Machine-learning estimates, not calculations

Task: estimate the surrogate r²SCAN+rVV10 result for cubic HfRu (100) deposited on hexagonal PtSb (10-11).
Answer: ideal work of separation 4.29 J/m²

Task: estimate the surrogate r²SCAN+rVV10 result for hexagonal Pd2Si (10-10) deposited on bcc Na (110).
Answer: ideal work of separation 1.7 J/m²

Q: What does surrogate r²SCAN+rVV10 give for fcc Pd (110) deposited on TaN (10-11) (P-62m)?
A: The ideal work of separation is 3.53 J/m².

Task: estimate the surrogate r²SCAN+rVV10 result for hexagonal Co (0001) deposited on rhombohedral Bi (0001).
Answer: ideal work of separation 1.22 J/m²

Task: estimate the surrogate r²SCAN+rVV10 result for Pt (001)/Ti-terminated 211 MAX-structured Ti2SnC (0001) (remark: this method has passed no lab check, and failed one on pairs that react).
Answer: ideal work of separation 6.58 J/m²

Q: What does surrogate r²SCAN+rVV10 give for orthorhombic FeAl6 (001) deposited on α-SrTa2O6 (101) (remark: this method failed a lab check: work of separation)?
A: The ideal work of separation is 1.15 J/m².

Task: estimate the surrogate r²SCAN+rVV10 result for cubic La (111) deposited on L12 ThRh3 (111).
Answer: ideal work of separation 3.24 J/m²

Task: estimate the surrogate r²SCAN+rVV10 result for chalcopyrite CaGeN2 (110) deposited on rhombohedral Ba2NF (01-12).
Answer: ideal work of separation 0.81 J/m²

Q: What does surrogate r²SCAN+rVV10 give for P42/mnm RuO2(100) on Im-3m Mo(110)?
A: The ideal work of separation is 4.8 J/m².

Q: What does surrogate r²SCAN+rVV10 give for orthorhombic PtO2 (100) deposited on cubic ScF3 (110)?
A: The ideal work of separation is 1.78 J/m².

Task: estimate the surrogate r²SCAN+rVV10 result for tetragonal PbTiO3 (100) deposited on trigonal MgI2 (01-11).
Answer: ideal work of separation 0.72 J/m²

Q: What does surrogate r²SCAN+rVV10 give for C2/m Ni3Sn4(001) on P42/mnm V8N(100)?
A: The ideal work of separation is 3.89 J/m².

Task: estimate the surrogate r²SCAN+rVV10 result for Nb(110) on Si-ended Mo3Si(110) (A15 structure) (remark: this method has passed no lab check, and failed one on pairs that react).
Answer: ideal work of separation 4.11 J/m²

Q: What does surrogate r²SCAN+rVV10 give for rhombohedral Pd20Te7 (01-12) deposited on tetragonal InGaP2 (100) [zincblende (110)] (remark: this method failed a lab check: work of separation)?
A: The ideal work of separation is 1.77 J/m².

Task: estimate the surrogate r²SCAN+rVV10 result for P-3m1 CaCd2Sb2(0001) on P63/mmc CaIn2P2(0001).
Answer: ideal work of separation 1.29 J/m²

Task: estimate the surrogate r²SCAN+rVV10 result for Pm-3m SrTl(100) on Fm-3m Ir2P(110).
Answer: ideal work of separation 2.42 J/m²

Q: What does surrogate r²SCAN+rVV10 give for Fddd TiSi2(010) on P63/mmc Dy(0001)?
A: The ideal work of separation is 2.92 J/m².

Task: estimate the surrogate r²SCAN+rVV10 result for Fd-3m YPt2(111) on P42/mnm RuO2(101).
Answer: ideal work of separation 3.92 J/m²

Q: What does surrogate r²SCAN+rVV10 give for tetragonal Zr9S2 (001) deposited on tetragonal Ti5Si4 (001)?
A: The ideal work of separation is 3.97 J/m².

Q: What does surrogate r²SCAN+rVV10 give for TiN (001)/MnP-structured PdSi (011) (remark: this method has passed no lab check, and failed one on pairs that react)?
A: The ideal work of separation is 1.65 J/m².

Task: estimate the surrogate r²SCAN+rVV10 result for cubic K2SnCl6 (100) deposited on MoSi2-type OsAl2 (001).
Answer: ideal work of separation 0.42 J/m²

Task: estimate the surrogate r²SCAN+rVV10 result for cubic YZn (110) deposited on spinel ZnRh2O4 (110) (remark: this method failed a lab check: work of separation).
Answer: ideal work of separation 4.62 J/m²

Q: What does surrogate r²SCAN+rVV10 give for Fd-3m Ge(100) on F-43m GaP(100)?
A: The ideal work of separation is 1.63 J/m².

Q: What does surrogate r²SCAN+rVV10 give for cubic TmMg (100) deposited on hexagonal CuAlO2 (10-10) (remark: this method failed a lab check: work of separation)?
A: The ideal work of separation is 2.19 J/m².

Task: estimate the surrogate r²SCAN+rVV10 result for cubic FeNi3 (110) deposited on cubic InP (110) (remark: this method failed a lab check: work of separation).
Answer: ideal work of separation 2.91 J/m²

Task: estimate the surrogate r²SCAN+rVV10 result for hexagonal GaS (0001) deposited on rhombohedral LaCuO2 (11-20).
Answer: ideal work of separation 0.34 J/m²

Task: estimate the surrogate r²SCAN+rVV10 result for cubic Co2MnSi (111) deposited on bcc Na (110).
Answer: ideal work of separation 1.61 J/m²

Task: estimate the surrogate r²SCAN+rVV10 result for cubic TiIr3 (110) deposited on orthorhombic SnS (100) (remark: this method failed a lab check: work of separation).
Answer: ideal work of separation 2.67 J/m²

Task: estimate the surrogate r²SCAN+rVV10 result for P4/nmm ThOTe(001) on P63/mmc YCuO2(11-20).
Answer: ideal work of separation 0.42 J/m²

Q: What does surrogate r²SCAN+rVV10 give for I41/amd MoB(001) on P63/mmc Lu(10-11)?
A: The ideal work of separation is 3.81 J/m².

Q: What does surrogate r²SCAN+rVV10 give for C49 ZrSi2 (010) deposited on rock-salt KH (100) (remark: this method failed a lab check: work of separation)?
A: The ideal work of separation is 0.73 J/m².

Task: estimate the surrogate r²SCAN+rVV10 result for cubic YH2 (110) deposited on bcc K (100).
Answer: ideal work of separation 0.63 J/m²